Surrogate-model predictions

With surrogate HSE06 hybrid DFT, we obtain for O on Si's site next to interstitial H in diamond cubic Si [Fd-3m] a binding energy E_b (> 0 is attractive) for O_Si[0] + H_i[+1] -> (O_Si-H_i)[+1] of 2.12 eV.
Calculations on Ta_Hf–Cu_i in m-HfO2 with ML-HSE06 hybrid DFT yield a binding energy E_b (> 0 is attractive) for Ta_Hf[0] + Cu_i[+1] -> (Ta_Hf-Cu_i)[+1] of 0.34 eV.
With ML-HSE06 hybrid DFT, we obtain for Ge on Si's site next to interstitial H in 4H-SiC [P63mc] a binding energy E_b (> 0 is attractive) for Ge_Si[0] + H_i[+1] -> (Ge_Si-H_i)[+1] of 0.14 eV.
Calculations on Ca_Ga–N_i in GaN with ML-predicted HSE06 hybrid DFT yield a binding energy E_b (> 0 is attractive) for Ca_Ga[-1] + N_i[0] -> (Ca_Ga-N_i)[-1] of 0.42 eV.
Calculations on Sn_Ti–C_i in tetragonal SrTiO3 with ML-predicted HSE06 hybrid DFT yield a binding energy E_b (> 0 is attractive) for Sn_Ti[0] + C_i[+2] -> (Sn_Ti-C_i)[+2] of 0.07 eV.
With ML-estimated HSE06 hybrid DFT, we obtain for Li_Al–P_N in AlN a binding energy E_b (> 0 is attractive) for Li_Al[-2] + P_N[0] -> (Li_Al-P_N)[-2] of 0.32 eV.
With ML-HSE06 hybrid DFT, we obtain for Va_In–Na_i in bixbyite In2O3 [Ia-3, #206] a binding energy E_b (> 0 is attractive) for Va_In[0] + Na_i[+1] -> (Va_In-Na_i)[+1] of 0.83 eV.
Calculations on N_O–W_Zr in m-ZrO2 with ML-HSE06 hybrid DFT yield a binding energy E_b (> 0 is attractive) for N_O[+4] + W_Zr[+2] -> (N_O-W_Zr)[+6] of -1.2 eV.
With surrogate HSE06 hybrid DFT, we obtain for Cl_O–Ta_Ga in beta-Ga2O3 [C2/m, #12] a binding energy E_b (> 0 is attractive) for Cl_O[+1] + Ta_Ga[+2] -> (Cl_O-Ta_Ga)[+3] of -1.13 eV.
With ML-predicted HSE06 hybrid DFT, we obtain for Ga_As–Mg_Ga in GaAs a binding energy E_b (> 0 is attractive) for Ga_As[+1] + Mg_Ga[-1] + h⁺ -> (Ga_As-Mg_Ga)[+1] of 0.84 eV.
With surrogate HSE06 hybrid DFT, we obtain for F on O's site next to Mo on Zn's site in wurtzite ZnO [P63mc] a binding energy E_b (> 0 is attractive) for F_O[+1] + Mo_Zn[+2] -> (F_O-Mo_Zn)[+3] of -1.27 eV.
With ML-estimated HSE06 hybrid DFT, we obtain for C_O–Ga_Ge in rutile GeO2 [P42/mnm, #136] a binding energy E_b (> 0 is attractive) for C_O[0] + Ga_Ge[-1] -> (C_O-Ga_Ge)[-1] of -0.07 eV.
With ML-HSE06 hybrid DFT, we obtain for S_O–Cu_i in cubic Y2O3 [Ia-3, #206] a binding energy E_b (> 0 is attractive) for neutral defects of 0.6 eV.
With ML-predicted HSE06 hybrid DFT, we obtain for Fe on Si's site next to interstitial Co in HfSiO4 [I41/amd] a binding energy E_b (> 0 is attractive) for Fe_Si[-1] + Co_i[+2] -> (Fe_Si-Co_i)[+1] of 1.55 eV.
Calculations on N on O's site next to S on O's site in rutile SnO2 [P42/mnm] with ML-predicted HSE06 hybrid DFT yield a binding energy E_b (> 0 is attractive) for N_O[+3] + S_O[+2] -> (N_O-S_O)[+5] of 1.24 eV.
Calculations on Mn_Hf–Zn_Hf in ordered Hf0.5Zr0.5O2 [Pc, #7] (atomically ordered alloy) with ML-estimated HSE06 hybrid DFT yield a binding energy E_b (> 0 is attractive) for Mn_Hf[+3] + Zn_Hf[+1] -> (Mn_Hf-Zn_Hf)[+4] of 0.05 eV.
Calculations on Re_Ge–H_i in Ge with ML-HSE06 hybrid DFT yield a binding energy E_b (> 0 is attractive) for Re_Ge[+2] + H_i[-1] -> (Re_Ge-H_i)[+1] of 1.51 eV.
With ML-HSE06 hybrid DFT, we obtain for K_i–N_i in cubic diamond (C) a binding energy E_b (> 0 is attractive) for K_i[+1] + N_i[0] -> (K_i-N_i)[+1] of 1.04 eV.
Calculations on Va_Be–Cu_i in wurtzite BeO with ML-predicted HSE06 hybrid DFT yield a binding energy E_b (> 0 is attractive) for Va_Be[0] + Cu_i[+2] -> (Va_Be-Cu_i)[+2] of 2.6 eV.
Calculations on C_O–Sr_Al in α-Al2O3 with estimated HSE06 hybrid DFT yield a binding energy E_b (> 0 is attractive) for neutral defects of 3.24 eV.
With ML-HSE06 hybrid DFT, we obtain for C_S–K_i in 2H-MoS2 [P63/mmc, #194] a binding energy E_b (> 0 is attractive) for C_S[-2] + K_i[+1] -> (C_S-K_i)[-1] of 1.3 eV.
With surrogate HSE06 hybrid DFT, we obtain for Mg_Ti–Sb_Ti in anatase TiO2 a binding energy E_b (> 0 is attractive) for Mg_Ti[0] + Sb_Ti[+1] -> (Mg_Ti-Sb_Ti)[+1] of 0.18 eV.
Calculations on B on Si's site next to Sb on Si's site in β-Si3N4 [P63/m] with estimated HSE06 hybrid DFT yield a binding energy E_b (> 0 is attractive) for B_Si[-1] + Sb_Si[-1] -> (B_Si-Sb_Si)[-2] of -0.05 eV.
With estimated HSE06 hybrid DFT, we obtain for As_Te–Si_Te in ZnTe a binding energy E_b (> 0 is attractive) for n-type limit, E_F = E_c of -0.44 eV.
With ML-HSE06 hybrid DFT, we obtain for N_O–Nb_In in InGaZnO4 [P2/m, #10] (atomically ordered alloy) a binding energy E_b (> 0 is attractive) for E_F = E_v + E_g/2 of 0.55 eV.
Calculations on Au on Si's site next to P on Ge's site in zinc-blende SiGe [F-43m] (an ordered alloy) with ML-predicted HSE06 hybrid DFT yield a binding energy E_b (> 0 is attractive) for n-type limit, E_F = E_c of 1.17 eV.
With surrogate HSE06 hybrid DFT, we obtain for Ca_La–Cu_i in hexagonal La2O3 a binding energy E_b (> 0 is attractive) for Ca_La[0] + Cu_i[+2] -> (Ca_La-Cu_i)[+2] of 0.7 eV.
With ML-estimated HSE06 hybrid DFT, we obtain for O_N–Ni_i in h-BN a binding energy E_b (> 0 is attractive) for O_N[0] + Ni_i[0] -> (O_N-Ni_i)[0] of 1.71 eV.
With ML-predicted HSE06 hybrid DFT, we obtain for C_i–Li_i in cubic ZnS a binding energy E_b (> 0 is attractive) for C_i[+2] + Li_i[+1] -> (C_i-Li_i)[+3] of -0.61 eV.
Calculations on Ge on In's site next to interstitial Cu in zinc-blende InP [F-43m] with ML-HSE06 hybrid DFT yield a binding energy E_b (> 0 is attractive) for Ge_In[+1] + Cu_i[+1] + 2 e⁻ -> (Ge_In-Cu_i)[0] of -0.24 eV.
With ML-estimated HSE06 hybrid DFT, we obtain for In_W–N_Se in 2H-WSe2 [P63/mmc, #194] a binding energy E_b (> 0 is attractive) for neutral defects of 0.41 eV.
Calculations on Y_Ga–Co_i in GaP with ML-HSE06 hybrid DFT yield a binding energy E_b (> 0 is attractive) for Y_Ga[0] + Co_i[-1] -> (Y_Ga-Co_i)[-1] of 0.23 eV.